Surrogate-model predictions

| Compound | Space group | System | Functional | Remark | Result |
|---|---|---|---|---|---|
| θ-Al2O3 | - | nearest-neighbour pair of the C_O substitutional defect and substitutional N on the O site | ML-HSE06 | shallow levels aren't counted | -1/-2 thermodynamic level (from VBM) 5.19 eV |
| wurtzite AlN | P63mc | O at a N site beside Na at an Al site | ML-estimated HSE06 | shallow levels aren't counted | transition level for 0/-1 relative to the VBM 1.19 eV |
| α-quartz SiO2 | - | complex of substitutional Cu on the Si site and Y occupying one Si site at nearest-neighbour separation | estimated HSE06 | shallow levels aren't counted | location of ε(+1/0) above the valence band edge 1.11 eV |
| monoclinic HfO2 | P21/c | Te_O-F_i complex | surrogate HSE06 | shallow levels aren't counted | ε(+6/+5) − E_V 0.2 eV |